# Values estimated by a neural network for materials that may not exist (not calculations)

| Compound | Symmetry | Case | Functional | Remark | Result |
|---|---|---|---|---|---|
| Ag(NH3)Br | No. 11 | H vacancy, in the growth that favours it most | ML-r2SCAN with HSE06 band edges | further charges may be stable | defect formation enthalpy with the Fermi energy at midgap 1.44 eV |
| zirconium dioxide | No. 14 | Sc dopant on a Zr site, in the growth that favours it most | ML-r2SCAN with HSE06 band edges | further charges may be stable | defect formation enthalpy with the Fermi energy at midgap -0.05 eV |
| CsAcCdTe3 | No. 63 | N dopant on a Te site, in the growth that favours it most | ML-r2SCAN+rVV10 with HSE06 band edges | further charges may be stable | defect formation enthalpy with the Fermi energy at midgap 2.37 eV |
| CaAs2O6 | No. 162 | Pd dopant on a Ca site, in the growth that favours it most | ML-r2SCAN with HSE06 band edges | further charges may be stable | defect formation enthalpy with the Fermi energy at midgap 1.32 eV |
| ZnGeAs2 | I-42d | C on As's site, in the growth that favours it most | ML-r2SCAN with HSE06 band edges | further charges may be stable | defect formation enthalpy with the Fermi energy at midgap 2.00 eV |
| Ba2Mg(BO3)2 | No. 166 | La dopant on a Ba site, in the growth that favours it most | ML-r2SCAN with HSE06 band edges | further charges may be stable | defect formation enthalpy with the Fermi energy at midgap -0.02 eV |
| Cu2MgSiS4 | No. 7 | O dopant on a S site, in the growth that favours it most | ML-r2SCAN with HSE06 band edges | further charges may be stable | defect formation enthalpy with the Fermi energy at midgap 1.23 eV |
| Sr3W2O9 | C2/c | interstitial S, in the growth that favours it most | ML-r2SCAN with HSE06 band edges | further charges may be stable | defect formation enthalpy with the Fermi energy at midgap 2.65 eV |
| ordered BeSnAs0.5P1.5 | No. 5 | C dopant on a P site | an ML model of the study of a defect (r2SCAN, against HSE06's band edges) | further charges may be stable | energy of formation of the defect with the Fermi energy at the gap centre, in the growth limit that favours it 2.12 eV |
| TiGe2O6 | No. 15 | Rh dopant on a Ti site, in the growth that favours it most | ML-r2SCAN with HSE06 band edges | further charges may be stable | defect formation enthalpy with the Fermi energy at midgap 1.04 eV |
| RbHfAsS | P21/m | Ba on Rb's site, in the growth that favours it most | ML-r2SCAN with HSE06 band edges | further charges may be stable | defect formation enthalpy with the Fermi energy at midgap -0.09 eV |
| cobalt metagermanate | No. 148 | H at an interstitial site | an ML model of the study of a defect (r2SCAN, against HSE06's band edges) | further charges may be stable | energy of formation of the defect with the Fermi energy at the gap centre, in the growth limit that favours it 1.19 eV |
| calcium magnesium carbonate | No. 148 | Cl dopant on an O site, in the growth that favours it most | ML-r2SCAN with HSE06 band edges | further charges may be stable | defect formation enthalpy with the Fermi energy at midgap 3.31 eV |
| Ag2CdSiSe2S2 | No. 5 | P dopant on a Se site, in the growth that favours it most | ML-r2SCAN with HSE06 band edges | further charges may be stable | defect formation enthalpy with the Fermi energy at midgap 0.99 eV |
| KCdSb | P4/nmm | Ga on Sb's site, in the growth that favours it most | ML-r2SCAN+rVV10 with HSE06 band edges | further charges may be stable | defect formation enthalpy with the Fermi energy at midgap 1.32 eV |
| ordered Hg0.75Cd0.25Te | No. 215 | S at an interstitial site | an ML model of the study of a defect (r2SCAN+rVV10, against HSE06's band edges) | further charges may be stable | energy of formation of the defect with the Fermi energy at the gap centre, in the growth limit that favours it 1.49 eV |